Machine-learning estimates:

[ML-r2SCAN+rVV10 with HSE06 band edges] MgAg2SiTe4 (I-42m), magnesium-site scandium (remark: further charges may be stable): charge-state transition level (-1/0) referenced to the VBM = 1.46 eV
[ML-hybrid DFT (HSE06)] titanium orthosilicate (TiSiO4) (F-43m), copper in an interstitial position (remark: further charges may be stable): charge-state transition level (-1/0) referenced to the VBM = 5.30 eV
[ML-hybrid DFT (HSE06)] NaBi3O2(PO4)2 (P1), interstitial Na (remark: further charges may be stable): charge-state transition level (-1/0) referenced to the VBM = 3.86 eV
[ML-hybrid DFT (HSE06)] calcium orthosilicate (Ca2SiO4) (I4/mmm), calcium-site sodium (remark: further charges may be stable): charge-state transition level (-1/0) referenced to the VBM = 0.35 eV
[ML-hybrid DFT (HSE06)] La2ScAlO6 (P21/c), Mg on La's site (remark: further charges may be stable): charge-state transition level (-1/0) referenced to the VBM = 0.55 eV
[ML-r2SCAN with HSE06 band edges] Sn2Ag3Si3P6 (I-43m), phosphorus-site germanium (remark: further charges may be stable): charge-state transition level (-1/0) referenced to the VBM = 0.02 eV
[ML-hybrid DFT (HSE06)] SnZnP14 (Pnma), phosphorus-site carbon (remark: further charges may be stable): charge-state transition level (-1/0) referenced to the VBM = 0.49 eV
[ML-PBE0] HfO2 (P21/c), Cr on Hf's site (remark: further charges may be stable): charge-state transition level (-1/0) referenced to the VBM = 1.67 eV
[ML-r2SCAN with HSE06 band edges] IrSb2 (P21/c), antimony-site carbon (remark: further charges may be stable): charge-state transition level (-1/0) referenced to the VBM = 0.18 eV
[ML-DFT (r2SCAN)] Sn2N2Se (Cmc21), nitrogen antisite on the selenium site (remark: further charges may be stable): charge-state transition level (-1/0) referenced to the VBM = 0.80 eV
[ML-hybrid DFT (HSE06)] SnCdTl2Se3S (Cm), tin-site gallium (remark: further charges may be stable): charge-state transition level (-1/0) referenced to the VBM = 0.01 eV
[ML-DD-RSH-CAM] Al2BaGe2O8 (P21/c), aluminum antisite on the germanium site (remark: further charges may be stable): charge-state transition level (-1/0) referenced to the VBM = 3.53 eV
[ML-r2SCAN with HSE06 band edges] Ga2SrAs2O7 (Pnma), vacancy on the strontium sublattice (remark: further charges may be stable): charge-state transition level (-1/0) referenced to the VBM = 1.16 eV
[ML-r2SCAN with HSE06 band edges] Al2CS (P-4m2), sulfur-site nitrogen (remark: further charges may be stable): charge-state transition level (-1/0) referenced to the VBM = 0.34 eV
[ML-hybrid DFT (HSE06)] Sr3CoO3N3 (P63/m), vacancy on the nitrogen sublattice (remark: further charges may be stable): charge-state transition level (-1/0) referenced to the VBM = 2.01 eV
[ML-r2SCAN with HSE06 band edges] Ag4CdSi2S7 (Cc), Li on Cd's site (remark: further charges may be stable): charge-state transition level (-1/0) referenced to the VBM = 0.18 eV